# Machine-learning estimates for possibly hypothetical materials (not first-principles results)

ML-r2SCAN with HSE06 band edges gives interstitial N in TiSi2N4 [P63mc] (remark: further charges may be stable) a charge-state transition level (-/0) referenced to the VBM of 1.6 eV.